# Properties predicted by machine learning for materials that may not exist (not simulated directly)

With ML-r2SCAN+rVV10 with HSE06 band edges, we obtain for single-layer Bi₂Se₃ supported on Nb₂CS₂ (remark: this method failed a lab check) an Ec − EF at the interface of 0.17 eV. Calculations on monolayer GeS on HfSiS with ML-r2SCAN+rVV10 with HSE06 band edges (remark: this method failed a lab check) yield an Ec − EF at the interface of 1.54 eV. Calculations on single-layer BiOBr supported on Cu(100) with ML-r2SCAN+rVV10 with HSE06 band edges (remark: this method failed a lab check) yield an Ec − EF at the interface of -0.51 eV. With ML-r2SCAN+rVV10 with HSE06 band edges, we obtain for single-layer PdSe₂ supported on ZrTe₂ (remark: this method failed a lab check) an Ec − EF at the interface of 1.29 eV. Calculations on single-layer SnO supported on Re(0001) with ML-r2SCAN+rVV10 with HSE06 band edges (remark: this method failed a lab check) yield an Ec − EF at the interface of 1.59 eV. With ML-r2SCAN+rVV10 with HSE06 band edges, we obtain for monolayer PbI2 on Pt3Sn(111) (remark: this method failed a lab check) an Ec − EF at the interface of 0.56 eV. Calculations on single-layer HfSe₂ supported on NbN(100) with ML-r2SCAN+rVV10 with HSE06 band edges (remark: this method failed a lab check) yield an Ec − EF at the interface of 0.15 eV. Calculations on single-layer InSe supported on Ag(100) with ML-r2SCAN+rVV10 with HSE06 band edges (remark: this method failed a lab check) yield an Ec − EF at the interface of 0.12 eV. With ML-r2SCAN+rVV10 with HSE06 band edges, we obtain for single-layer α-In₂Se₃ (tetrahedral In down) supported on As(011̄2) (remark: this method failed a lab check) an Ec − EF at the interface of 0.53 eV. Calculations on monolayer WSe2 on Pt3Sn(111) with ML-r2SCAN+rVV10 with HSE06 band edges (remark: this method failed a lab check) yield an Ec − EF at the interface of 0.97 eV. Calculations on monolayer h-BN on TiN(110) with ML-r2SCAN+rVV10 with HSE06 band edges (remark: this method failed a lab check) yield an Ec − EF at the interface of 1.42 eV. Calculations on monolayer GaSe on RuO2(110) with ML-r2SCAN+rVV10 with HSE06 band edges (remark: this method failed a lab check) yield an Ec − EF at the interface of 2.09 eV. Calculations on monolayer MoSi2N4 on Pt3Sn(111) with ML-r2SCAN+rVV10 with HSE06 band edges (remark: this method failed a lab check) yield an Ec − EF at the interface of 0.95 eV. Calculations on single-layer Bi₂Se₃ supported on Pb(100) with ML-r2SCAN+rVV10 with HSE06 band edges (remark: this method failed a lab check) yield an Ec − EF at the interface of -0.82 eV. With ML-r2SCAN+rVV10 with HSE06 band edges, we obtain for single-layer ZrS₃ supported on TaS₂ (remark: this method failed a lab check) an Ec − EF at the interface of 1.38 eV. With ML-r2SCAN+rVV10 with HSE06 band edges, we obtain for single-layer PtTe₂ supported on ZrSiSe (remark: this method failed a lab check) an Ec − EF at the interface of 0.92 eV. With ML-r2SCAN+rVV10 with HSE06 band edges, we obtain for single-layer PdS₂ supported on PdBi₂ (remark: this method failed a lab check) an Ec − EF at the interface of 0.40 eV. Calculations on single-layer PbI₂ supported on HfSiS with ML-r2SCAN+rVV10 with HSE06 band edges (remark: this method failed a lab check) yield an Ec − EF at the interface of 0.48 eV. Calculations on monolayer α-In2Se3 (octahedral In down) on Cu(110) with ML-r2SCAN+rVV10 with HSE06 band edges (remark: this method failed a lab check) yield an Ec − EF at the interface of -0.49 eV. With ML-r2SCAN+rVV10 with HSE06 band edges, we obtain for single-layer GaSe supported on Bi(011̄2) (remark: this method failed a lab check) an Ec − EF at the interface of 0.80 eV. Calculations on single-layer WSi₂N₄ supported on VSe₂ with ML-r2SCAN+rVV10 with HSE06 band edges (remark: this method failed a lab check) yield an Ec − EF at the interface of 2.17 eV. Calculations on single-layer BiOBr supported on Sb(0001) with ML-r2SCAN+rVV10 with HSE06 band edges (remark: this method failed a lab check) yield an Ec − EF at the interface of -0.19 eV. With ML-r2SCAN+rVV10 with HSE06 band edges, we obtain for single-layer h-BN supported on In(101) (remark: this method failed a lab check) an Ec − EF at the interface of 2.52 eV. With ML-r2SCAN+rVV10 with HSE06 band edges, we obtain for single-layer ZrS₂ supported on Rh(110) (remark: this method failed a lab check) an Ec − EF at the interface of 0.65 eV.